Neural-network predictions for possibly hypothetical materials (not first-principles results)

With ML-r2SCAN, we obtain for Hf6MnRh5 (Immm) a volume-normalized absorption cross section of a small nanosphere in water (400–700 nm) of 15.8 μm²/μm³.